Estimates, from a fitted model

Columns: ML-estimated shear modulus μ [GPa]; ML-estimated formation enthalpy [eV atom⁻¹]; ML-estimated thermal conductivity λ [W/m·K]; ML-estimated characteristic Debye temperature [K]
AlBV (Cmcm), 139 -0.52 32 791
Bi7GdO12, 34.1 -1.57 1.0 255
PrGd2Co4Al3, 45.9 -0.42 13 309
Ga0.4Mn1.6Ti20.2, 45.7 -0.07 7.8 363
La3GaP (Pm-3m), 31.5 -0.94 13 225
CrPtNi, 108 -0.15 27 376
TaCrSnP2O11, 50.0 -2.48 3.1 433
LiCaH3, 52 -0.59 6.5 752
Cd2S, 18.3 -0.41 1.5 193
DyAlPt, 37.9 -1.15 16 232
BaFeSF9, 12.0 -2.69 1.0 237
HgB3Br10, 4.46 -0.61 0.75 109
Cr1.8La1.2Ir, 28.7 -0.30 2.5 203
CeGe2Sb2, 37.6 -0.55 6.4 246
Ti3AlClN, 78 -1.34 3.9 521
Tb3In0.3Fe4.7O12, 71 -2.58 4.4 499